{"compound": "MgGe2Se5", "space_group": "C2221", "system": "(111) surface, from the bulk band edges", "method": "ML-HSE06", "ionization energy [eV]": 6.37}
{"compound": "VNi", "space_group": "No. 11", "system": "(20-1) slab", "method": "ML-r2SCAN", "surface energy [J/m2]": 2.56}